Surrogate-model predictions

Cu (111) bonded to CaMoO$_4$ (112) / ML-estimated r²SCAN+rVV10 (remark: this method failed a lab check: a work of adhesion's change between two substrates) / work of interfacial separation per unit area 0.7 J/m2
P63/mmc Hf(0001) on F-43m CdSe(111)A / ML-estimated r²SCAN+rVV10 (remark: this method failed a lab check: work of separation) / interface separation energy 2.5 J/m2